formula & space group & case & theory & remark & result \\
\hline
cubic iridium copper nitride (Ir3Cu3N) & #227 & - & ML-r2SCAN meta-GGA & - & plasma frequency 3.32 eV \\
rhombohedral silver scandium selenide (AgScSe2) & #166 & (11-20) face, from the bulk band edges & ML-r2SCAN meta-GGA & - & ionization energy 5.43 eV \\
hexagonal zirconium tantalum aluminum carbide (ZrTaAlC) & #187 & - & ML-r2SCAN meta-GGA & - & phonon-limited resistivity at 300 K 20.1 μΩ cm \\
amorphous SbSeS (atomic ratio Sb:Se:S = 26:12:62) & - & - & ML-r²SCAN+rVV10 & a learned potential made the glass & Young's modulus 17.6 GPa \\
CuIn2Ga2Ge2PS2 & I-4m2 & (001) surface & ML-r²SCAN+rVV10 & - & ionization energy 5.20 eV \\
AlTa/amorphous HfO2 interface & - & - & ML-r2SCAN meta-GGA & a learned potential made the glass & unrelaxed work of separation 2.23 J/m² \\
trigonal calcium cobalt fluoride (CaCo2F6) & #162 & - & ML-r²SCAN+U & - & estimated band gap 3.96 eV \\
film of Au (111) on Ca-terminated CaZrO3 (010) & - & - & ML-r²SCAN+rVV10 with HSE06 band edges & - & electron barrier 3.02 eV \\